# Properties predicted by machine learning for known or invented materials (not simulated directly)

With ML-r²SCAN+rVV10 with HSE06 band edges, we obtain for Fm-3m Rb2PtCl6(110) on Pnma GeS(100) a valence band lineup (film measured from the substrate) of -2.35 eV.
Calculations on I4/mmm KAgO(101) on Pnma YScO3(100) with ML-r²SCAN+rVV10 with HSE06 band edges yield a valence band lineup (film measured from the substrate) of 1.01 eV.
Calculations on Pnma BaI2(100) on P63/mmc MoSe2(0001) with ML-r²SCAN+rVV10 with HSE06 band edges yield a valence band lineup (film measured from the substrate) of -1.48 eV.
With ML-r²SCAN+rVV10 with HSE06 band edges, we obtain for a tetragonal Bi2OS2 (001)/orthorhombic LaGaO3 (110) heterostructure a valence band lineup (film measured from the substrate) of 2.16 eV.